Predictions of a model fitted to DFT for materials that may not exist (not first-principles results)

With ML-DFT-r2SCAN, we obtain for Pt2In14Ga3O8F15 (space group R-3) an εs of 18.3.
With ML-r²SCAN+U+rVV10 and HSE06, we obtain for RbTl2VCuBr7 (space group P-4m2, No. 115) an εs of 12.7.